Machine-learning estimates, not calculations

## ZrHfO4 [No. 7], (I_O + Be_i) complex, chemically ordered alloy
ML-predicted HSE results
remark: shallow levels aren't counted
transition level above valence band (+5/+3): 0.8 eV

## monoclinic HfO2, P diffusing interstitially, +3 charge state
ML-HSE results
migration barrier: 2.56 eV

## zincite (ZnO), (N_O + Cu_i) complex
ML-HSE results
binding energy (positive if they attract) (between neutral defects): 2.11 eV

## wurtzite AlN [P63mc], P on N's site next to Si on Al's site
ML-estimated HSE results
remark: shallow levels aren't counted
transition level above valence band (+1/-1): 5.18 eV

## 3C-SiC, vacancy-assisted diffusion of substitutional Na on Si sites, -1 charge state
ML-r²SCAN results
migration barrier: 4.57 eV

## cubic Sc2O3 [No. 206], (Se_O + H_i) complex
ML-predicted HSE results
remark: shallow levels aren't counted
transition level above valence band (+5/+3): 0.37 eV

## diamond-cubic C, vacancy-assisted diffusion of substitutional As on C sites, neutral
ML-r²SCAN results
migration barrier: 8.08 eV

## c-Si, (N_Si + Cr_i) complex
estimated HSE results
remark: shallow levels aren't counted
transition level above valence band (+1/0): 0.23 eV

## monoclinic ZrO2, C diffusing interstitially, +2 charge state
ML-HSE results
migration barrier: 1.42 eV

## α-Ge, (As_Ge + Li_i) complex
surrogate HSE results
binding energy (positive if they attract) (between neutral defects): 0.05 eV

## anatase TiO2 [No. 141], (As_Ti + K_i) complex
surrogate HSE results
remark: shallow levels aren't counted
transition level above valence band (+2/0): 3.21 eV

## YOF [R-3m], Au migration by the interstitial mechanism, rhombohedral, charge -1
ML-estimated HSE results
migration barrier: 1.37 eV

## rutile GeO2, S diffusing interstitially, neutral
ML-r²SCAN results
migration barrier: 0.8 eV

## rock-salt TaC, vacancy-assisted diffusion of substitutional Ga on C sites
ML-estimated r²SCAN results
migration barrier: 4.24 eV

## alpha-quartz SiO2 [No. 154], (Sc_Si + Zr_Si) complex
ML-HSE results
binding energy (positive if they attract) (between neutral defects): 0.32 eV

## β-Ga2O3 [C2/m], As on Ga's site next to interstitial K
estimated HSE results
binding energy (positive if they attract) (As_Ga(+2) + K_i(+1) → As_Ga–K_i(+3)): -0.69 eV

## wurtzite BeO, (Re_Be + Zr_Be) complex
surrogate HSE results
remark: shallow levels aren't counted
transition level above valence band (-2/-3): 8.81 eV

## sapphire (Al2O3), (C_O + Fe_Al) complex
ML-estimated HSE results
binding energy (positive if they attract) (C_O(+2) + Fe_Al(0) → C_O–Fe_Al(+2)): 1.67 eV

## zinc-blende GaAs, (Y_Ga + Zr_Ga) complex
surrogate HSE results
binding energy (positive if they attract) (Y_Ga(0) + Zr_Ga(+1) → Y_Ga–Zr_Ga(+1)): 0.02 eV

## BN [F-43m], Sr migration by the vacancy mechanism, zinc-blende, on B's site, paired with a vacancy of B, charge -4
surrogate r²SCAN results
migration barrier: 3.67 eV

## ZnGaInO4 [No. 10], (La_Zn + Na_In) complex, chemically ordered alloy
ML-estimated HSE results
binding energy (positive if they attract) (La_Zn(+1) + Na_In(-2) → La_Zn–Na_In(-1)): 0.76 eV

## zinc-blende BAs, vacancy-assisted diffusion of substitutional Lu on B sites, -3 charge state
surrogate HSE results
migration barrier: 3.97 eV

## ZnTe [F-43m], Y on Zn's site next to a vacancy of Te
ML-estimated HSE results
binding energy (positive if they attract) (Fermi level at mid-gap): 0.68 eV

## hexagonal La2O3, Cl diffusing interstitially, +1 charge state
surrogate HSE results
migration barrier: 1.31 eV